Calculated results with some random noise added

crystal  symmetry  case  method  remark  result
4H-SiC  P6<sub>3</sub>mc, no. 186  B atom occupying a C lattice site complexed with a B atom occupying a C lattice site  approximate HSE06  -  binding energy (isolated defects minus complex) for (B<sub>C</sub>-B<sub>C</sub>)<sup>×</sup> from B<sub>C</sub><sup>×</sup> + B<sub>C</sub><sup>×</sup> 1.17 eV
monoclinic HfO2  P21/c  Ca on Hf's site next to In on Hf's site  approximate HSE06  the host may rearrange around Ca_Hf–In_Hf(0); the host may rearrange around Ca_Hf(0)  binding energy (isolated defects minus complex) for (Ca<sub>Hf</sub>-In<sub>Hf</sub>)<sup>×</sup> from Ca<sub>Hf</sub><sup>×</sup> + In<sub>Hf</sub><sup>×</sup> 0.85 eV
bixbyite In<sub>2</sub>O<sub>3</sub>  -  N atom occupying an O lattice site complexed with an Al atom occupying an In lattice site  approximate HSE06  -  binding energy (isolated defects minus complex) for neutral defects 0.04 eV